Surrogate-model predictions for materials that may not exist (not calculations):

With ML-r²SCAN+rVV10, we obtain for a P6_3/mmc cobalt(0001)/Cm boron carbide (010) junction (remark: this method failed a lab check) a W_sep of 3.89 J/m^2.
With ML-r²SCAN+rVV10, we obtain for a P6_3/mmc tantalum disulfide (0001)/Fm-3m magnesium oxide (100) junction, lattice match 2 (remark: this method failed a lab check) a W_sep of 0.47 J/m^2.
With ML-r²SCAN+rVV10, we obtain for a Fm-3m copper(110)/P6/mmm yttrium diboride (10-11) junction (remark: this method failed a lab check) a W_sep of 2.88 J/m^2.
Calculations on a Fm-3m xenon(110)/Cc Cu2SiS3(010) junction with ML-r²SCAN+rVV10 (remark: this method failed a lab check) yield a W_sep of 0.13 J/m^2.
Calculations on a Fm-3m indium monotelluride (111)/P-3m1 palladium thiophosphate (0001) junction with ML-r²SCAN+rVV10 (remark: this method failed a lab check) yield a W_sep of 0.21 J/m^2.
Calculations on a Pnma dinickel germanide (001)/P6_3/mmc molybdenum ditelluride (0001) junction with ML-r²SCAN+rVV10 (remark: this method failed a lab check) yield a W_sep of 1.11 J/m^2.
With ML-r²SCAN+rVV10, we obtain for a P4/mmm platinum manganese (110)/P6_3/mmc ruthenium(0001) junction (remark: this method failed a lab check) a W_sep of 4.48 J/m^2.
Calculations on a P6_3/mmc vanadium aluminum carbide (0001)/Pmc2_1 InAlN2(010) [wurtzite (10-10)] junction with ML-r²SCAN+rVV10 (remark: this method failed a lab check) yield a W_sep of 3.61 J/m^2.
With ML-r²SCAN+rVV10, we obtain for a Fm-3m iridium(100)/Cmcm scandium monosilicide (111) junction (remark: this method failed a lab check) a W_sep of 5.39 J/m^2.
Calculations on a Pm-3m cesium chloride (100)/P4/nmm AgLaOS(102) junction, lattice match 2 with ML-r²SCAN+rVV10 (remark: this method failed a lab check) yield a W_sep of 0.53 J/m^2.
With ML-r²SCAN+rVV10, we obtain for an I4/mmm NbPd3(001)/I4/mmm strontium peroxide (001) junction (remark: this method failed a lab check) a W_sep of 5.96 J/m^2.
With ML-r²SCAN+rVV10, we obtain for Fd-3m LaRh2(110) on Fd-3m LiZn(111) (remark: this method failed a lab check) a W_sep of 2.54 J/m^2.
Calculations on a Pm-3m scandium trialuminide (111)/Cmcm BaPdS2(110) junction with ML-r²SCAN+rVV10 (remark: this method failed a lab check) yield a W_sep of 1.10 J/m^2.
Calculations on a Pmc2_1 AlGaN2(100) [wurtzite (11-20)]/P-3m1 praseodymium oxyselenide (0001) junction with ML-r²SCAN+rVV10 (remark: this method failed a lab check) yield a W_sep of 2.16 J/m^2.
Calculations on a Fm-3m strontium telluride (100)/P4mm barium titanate (110) junction with ML-r²SCAN+rVV10 (remark: this method failed a lab check) yield a W_sep of 0.67 J/m^2.
Calculations on a P3_121 beryllium fluoride (10-10)/Fm-3m praseodymium dihydride (111) junction with ML-r²SCAN+rVV10 (remark: this method failed a lab check) yield a W_sep of 1.42 J/m^2.
Calculations on a Fm-3m barium telluride (100)/I-42d CuBS2(110) junction with ML-r²SCAN+rVV10 (remark: this method failed a lab check) yield a W_sep of 0.32 J/m^2.
Calculations on P42/n Hf3Ge(100) on Cc Cu2SiS3(010) with ML-r²SCAN+rVV10 (remark: this method failed a lab check) yield a W_sep of 2.93 J/m^2.
Calculations on Fm-3m NaF(100) on I4/mmm Mn3Ga(001) with ML-r²SCAN+rVV10 (remark: this method failed a lab check) yield a W_sep of 0.55 J/m^2.
With ML-r²SCAN+rVV10, we obtain for a Pna2_1 bismuth indate (100)/R-3c tellurium trioxide (10-11) junction (remark: this method failed a lab check) a W_sep of 2.34 J/m^2.
Calculations on Fm-3m Co(100) on P42/m La2Pd2O5(100) with ML-r²SCAN+rVV10 (remark: this method failed a lab check) yield a W_sep of 1.72 J/m^2.
With ML-r²SCAN+rVV10, we obtain for a Fd-3m magnesium aluminate (110)/P4_2/mnm magnesium hydride (110) junction (remark: this method failed a lab check) a W_sep of 1.56 J/m^2.
Calculations on I4/mmm In(101) on Pnma CaTiO3(010) with ML-r²SCAN+rVV10 (remark: this method failed a lab check) yield a W_sep of 0.65 J/m^2.
With ML-r²SCAN+rVV10, we obtain for a Fm-3m calcium fluoride (110)/P4/nmm Ba2OTe(001) junction (remark: this method failed a lab check) a W_sep of 0.42 J/m^2.